# Estimates from a network trained on simulations for materials that may not exist (not simulated directly)

With ML-DFT-r2SCAN, we obtain for amorphous 79SiO₂-21CaO (mol%) (remark: a learned potential made the glass) a static dielectric constant of 5.69.

With ML-DFT-r2SCAN, we obtain for amorphous 51.4ZnO-34.3SnO₂-8.6In₂O₃-5.7Al₂O₃ (mol%) (remark: a learned potential made the glass) a static dielectric constant of 14.1.

Calculations on a-Ge₁₉Ag₁₇Te₆₄ with ML-DFT-r2SCAN (remark: a learned potential made the glass) yield a static dielectric constant of 31.8.

With ML-DFT-r2SCAN, we obtain for amorphous B85As15 oxide (remark: a learned potential made the glass) a static dielectric constant of 4.07.